Surrogate-model predictions

ML-estimated HSE06 predicts that the lanthanum–bromine complex (La_Al–Br_O) in alpha-Al2O3 (remark: shallow levels aren't counted) has a charge-state transition level (3+/2+) referenced to the VBM of 0.2 eV.

estimated HSE06 gives interstitial gallium diffusion in zircon-type ZrSiO4 (charge state +3) a migration barrier of 0.32 eV.

ML-predicted HSE06 predicts that the lithium–boron complex (Li_Hf–B_Hf) in m-HfO2 has a binding energy Eb for (B_Hf-Li_Hf)′′′′ formed from B_Hf′ + Li_Hf′′′ (energy released on pairing) of 0.1 eV.

estimated r²SCAN gives vacancy-mediated bismuth diffusion on the silicon sublattice in 3C-SiC (charge state +1) a migration barrier of 6.39 eV.

ML-predicted HSE06 predicts that the gallium–selenium complex (Ga_i–Se_P) in zinc-blende GaP (F-43m) has a binding energy Eb for p-type limit, EF = Ev (energy released on pairing) of -1.53 eV.

ML-predicted HSE06 predicts that As on Se's site next to P on Se's site in 2H-WSe2 (P63/mmc) has a binding energy Eb for (As_Se-P_Se)^{×} formed from As_Se^{×} + P_Se^{×} (energy released on pairing) of 0.35 eV.

estimated HSE06 predicts that Zn on Si's site next to interstitial N in diamond cubic Si (Fd-3m) has a binding energy Eb for neutral defects (energy released on pairing) of 1.73 eV.

surrogate HSE06 predicts that N migration by the interstitial mechanism in Y2O3 (Ia-3) (bixbyite, charge +1) has a migration barrier of 2.05 eV.

surrogate r²SCAN gives N migration by the vacancy mechanism in CdTe (F-43m) (zinc-blende, on Te's site, paired with a vacancy of Te, charge +1) a migration barrier of 1.5 eV.

surrogate HSE06 gives Al on Sc's site next to Mn on Sc's site in cubic Sc2O3 (Ia-3) (remark: shallow levels aren't counted) a charge-state transition level (0/-) referenced to the VBM of 2.95 eV.

surrogate HSE06 gives the fluorine–antimony complex (F_i–Sb_Ga) in zinc-blende GaSb (F-43m) (remark: shallow levels aren't counted) a charge-state transition level (+/0) referenced to the VBM of 0.64 eV.

ML-predicted HSE06 gives As on Si's site next to Hf on Si's site in α-quartz SiO2 (P3221) a binding energy Eb for (As_Si-Hf_Si)^{•} formed from As_Si^{•} + Hf_Si^{×} (energy released on pairing) of 0.26 eV.

ML-estimated HSE06 predicts that Cl on S's site next to interstitial Mo in 2H-MoS2 (P63/mmc) has a binding energy Eb for p-type limit, EF = Ev (energy released on pairing) of -0.75 eV.

estimated HSE06 predicts that the carbon–arsenic complex (C_i–As_O) in hexagonal La2O3 (P-3m1) (remark: shallow levels aren't counted) has a charge-state transition level (8+/7+) under the CBM of 4.56 eV.

ML-estimated HSE06 predicts that the lithium–hydrogen complex (Li_i–H_i) in m-ZrO2 (remark: shallow levels aren't counted) has a charge-state transition level (2+/0) under the CBM of 1.5 eV.

ML-predicted HSE06 predicts that S on N's site next to interstitial Be in BN (F-43m) has a binding energy Eb for (S_N-Be_i)^{•••} formed from S_N^{•} + Be_i^{••} (energy released on pairing) of -1.74 eV.